Estimates for ideal, clean interfaces

hexagonal neodymium(0001) covered by orthorhombic Ti6Ge5(011) by ML-r2SCAN+rVV10 -> ideal work of separation (W_sep) 2.42 J/m²
rhombohedral RbTbS2(10-14) covered by cubic aluminum antimonide (110) by ML-r2SCAN+rVV10 -> ideal work of separation (W_sep) 0.5 J/m²
hexagonal manganese antimonide (10-11) covered by tetragonal molybdenum monoboride (001) by ML-r2SCAN+rVV10 -> ideal work of separation (W_sep) 2.58 J/m²
cubic V3Sn(100) covered by cubic TaIr3(100) by ML-r2SCAN+rVV10 -> ideal work of separation (W_sep) 5.15 J/m²
hexagonal chromium antimonide (10-10) covered by hexagonal Ru2B3(10-12) by ML-r2SCAN+rVV10 -> ideal work of separation (W_sep) 2.54 J/m²
cubic palladium(100) covered by orthorhombic Pt3Ge2(001) by ML-r2SCAN+rVV10 -> ideal work of separation (W_sep) 3.27 J/m²
R-3m As(0001) on I41/amd YSi2(103) by ML-r2SCAN+rVV10 -> ideal work of separation (W_sep) 0.66 J/m²
rhombohedral RbTbSe2(11-20) covered by tetragonal barium trisulfide (100) by ML-r2SCAN+rVV10 -> ideal work of separation (W_sep) 0.59 J/m²